| Crystal | Symmetry | Case | Functional | Estimated surface electronic gap [eV] |
|---|---|---|---|---|
| orthorhombic CaO<sub>2</sub> (calcium peroxide) | Pnma | (010)-oriented surface | ML-r2SCAN meta-GGA | 2.6 |